Estimates for ideal, clean interfaces

Crystal  Theory  Remark  Work of separation [J/m²]
cubic Ni(100)/orthorhombic AlO2H(100) interface  ML-predicted r2SCAN+rVV10  this method failed a lab check: work of separation  0.7
tetragonal NbP(001)/orthorhombic Rb2P3(111) interface  ML-predicted r2SCAN+rVV10  this method failed a lab check: work of separation  2
CuAu(101) in contact with CrB-structured NbB(111)  ML-predicted r2SCAN+rVV10  this method has passed no lab check, and failed one on pairs that react  3.2
Fm-3m TiC(100) on P212121 Ag2SiO3(001)  ML-predicted r2SCAN+rVV10  this method failed a lab check: work of separation  1.3
orthorhombic MgNb2O6(100)/monoclinic AlGa3N4(010) [wurtzite (11-20)] interface  ML-predicted r2SCAN+rVV10  -  1.6
hexagonal Be(0001)/orthorhombic CaSnO3(100) interface  ML-predicted r2SCAN+rVV10  this method failed a lab check: work of separation  2.6
tetragonal AgGaSe2(101)/cubic BaSnO3(110) interface  ML-predicted r2SCAN+rVV10  -  0.7
rhombohedral LaCuO2(01-12)/orthorhombic AlGaN2(010) [wurtzite (10-10)] interface  ML-predicted r2SCAN+rVV10  -  1.3
tetragonal FeNi(101)/cubic Cu(100) interface  ML-predicted r2SCAN+rVV10  -  3.6
cubic LaPd3(100)/tetragonal ZnF2(100) interface  ML-predicted r2SCAN+rVV10  this method failed a lab check: work of separation  1.5
tetragonal Ti2N(110)/cubic Ag(110) interface  ML-predicted r2SCAN+rVV10  -  3
Bi(0001) in contact with Si-terminated 312 MAX-structured Ti3SiC2(0001)  ML-predicted r2SCAN+rVV10  this method has passed no lab check, and failed one on pairs that react  0.7
hexagonal Cd(10-10)/hexagonal LaCu2(10-11) interface  ML-predicted r2SCAN+rVV10  -  1.8
cubic Ir(111)/hexagonal PbI2(0001) interface  ML-predicted r2SCAN+rVV10  this method failed a lab check: work of separation  0.5
hexagonal NbGe2(10-10)/cubic Co2MnGa(110) interface  ML-predicted r2SCAN+rVV10  -  3.2
cubic Y2C3(110)/tetragonal LaCuOS(102) interface  ML-predicted r2SCAN+rVV10  this method failed a lab check: work of separation  1.5